Values estimated by a neural network for possibly hypothetical materials.

With ML-r2SCAN+rVV10 shifted to the HSE06 gap, we obtain for Cs3I2Cl in P-3m1 a n (E ∥ c, λ = 589 nm) of 1.71. Calculations on RbTiO2(TeO3)F in Pbca with ML-r2SCAN shifted to the HSE06 gap yield a n (E ∥ c, λ = 589 nm) of 1.89. Calculations on Cl6 Fr2 In1 Y1 in R3m with ML-r2SCAN+rVV10 shifted to the HSE06 gap yield a n (E ∥ c, λ = 589 nm) of 1.84. With ML-r2SCAN shifted to the HSE06 gap, we obtain for As2 O12 Sr1 Y4 in I4/m a n (E ∥ c, λ = 589 nm) of 1.91.